AlMn<sub>4</sub>Ni<sub>5</sub> (P4/mmm); ML-r2SCAN; cohesion energy calculated with SO coupling 4.32 eV per atom
Ca<sub>3</sub>Ir<sub>2</sub>Pd (P4/mmm); ML-r2SCAN; cohesion energy calculated with SO coupling 4.20 eV per atom
CaAs10O10S6 (C2/c); ML-r2SCAN; cohesion energy calculated with SO coupling 3.83 eV per atom
Ge<sub>3</sub>STe<sub>4</sub>Y<sub>8</sub> (R-3m); ML-r²SCAN+rVV10; cohesion energy calculated with SO coupling 5.23 eV per atom
As<sub>9</sub>Ge<sub>4</sub>Mn<sub>3</sub>Ni<sub>15</sub>Zn<sub>2</sub> (P-1); ML-r2SCAN; cohesion energy calculated with SO coupling 3.96 eV per atom
HfRh (Immm); ML-r2SCAN; cohesion energy calculated with SO coupling 6.58 eV per atom
Cu<sub>3</sub>Ni<sub>3</sub>S<sub>12</sub>Tl<sub>4</sub> (C2/m); ML-r2SCAN; cohesion energy calculated with SO coupling 3.31 eV per atom
Ag<sub>7</sub>Ga<sub>2</sub>MgSb<sub>2</sub> (Cmmm); ML-r2SCAN; cohesion energy calculated with SO coupling 2.70 eV per atom
Ac<sub>3</sub>Ag<sub>3</sub>BaS<sub>9</sub>Sr<sub>2</sub> (P2<sub>1</sub>/c); ML-r²SCAN+rVV10; cohesion energy calculated with SO coupling 4.92 eV per atom
W3Se2O4 (P-6m2); ML-r²SCAN+rVV10; cohesion energy calculated with SO coupling 6.11 eV per atom
MgAu7In2Sn2 (C2/m); ML-r2SCAN; cohesion energy calculated with SO coupling 3.27 eV per atom
ZnYbGe2O6F (I-4m2); ML-r2SCAN; cohesion energy calculated with SO coupling 4.98 eV per atom
AsS<sub>3</sub>Sc<sub>8</sub>Te<sub>4</sub> (R-3m); ML-r2SCAN; cohesion energy calculated with SO coupling 4.90 eV per atom
HfLiMgO<sub>6</sub>Os (P-1); ML-r2SCAN; cohesion energy calculated with SO coupling 5.82 eV per atom
F<sub>3</sub>S<sub>4</sub>Sb<sub>3</sub>Se<sub>2</sub>Zn<sub>3</sub> (P2<sub>1</sub>/m); ML-r²SCAN+rVV10; cohesion energy calculated with SO coupling 3.30 eV per atom
HfCu4NiAg4Sn (I-4m2); ML-r2SCAN; cohesion energy calculated with SO coupling 3.74 eV per atom
ClPbSbSe<sub>2</sub> (P2<sub>1</sub>/m); ML-r²SCAN+rVV10; cohesion energy calculated with SO coupling 2.88 eV per atom
Ni<sub>3</sub>Rh<sub>4</sub>Si<sub>2</sub> (C2/m); ML-r2SCAN; cohesion energy calculated with SO coupling 5.27 eV per atom
AgIr3Zn (R-3m); ML-r2SCAN; cohesion energy calculated with SO coupling 4.69 eV per atom
BiFeMnTi (F-43m); ML-r2SCAN; cohesion energy calculated with SO coupling 3.57 eV per atom
CoMgO<sub>6</sub>Se (P-31c); ML-r2SCAN; cohesion energy calculated with SO coupling 4.23 eV per atom
CrNiPt<sub>3</sub>Rb (P-1); ML-r2SCAN; cohesion energy calculated with SO coupling 4.22 eV per atom
AuHg<sub>4</sub>K<sub>2</sub>Pd<sub>9</sub>Ti<sub>2</sub> (Pm); ML-r2SCAN; cohesion energy calculated with SO coupling 3.34 eV per atom
Co<sub>2</sub>GePd<sub>14</sub>Y<sub>8</sub> (P4/mmm); ML-r2SCAN; cohesion energy calculated with SO coupling 4.91 eV per atom
Al<sub>2</sub>Nb (Pnma); ML-r2SCAN; cohesion energy calculated with SO coupling 4.91 eV per atom
CIn<sub>2</sub>MnTi<sub>3</sub> (Cmmm); ML-r2SCAN; cohesion energy calculated with SO coupling 4.67 eV per atom
SrLaIr4 (F-43m); ML-r2SCAN; cohesion energy calculated with SO coupling 5.76 eV per atom
CuPdWO6 (P312); ML-r2SCAN; cohesion energy calculated with SO coupling 4.83 eV per atom
CrIrTa (Imma); ML-r2SCAN; cohesion energy calculated with SO coupling 6.17 eV per atom
BiCu<sub>2</sub>F<sub>8</sub>K (I422); ML-r2SCAN; cohesion energy calculated with SO coupling 3.71 eV per atom
AuSn<sub>3</sub>Ti<sub>5</sub> (Ima2); ML-r2SCAN; cohesion energy calculated with SO coupling 4.40 eV per atom
TiPdTl (P-62m); ML-r2SCAN; cohesion energy calculated with SO coupling 3.73 eV per atom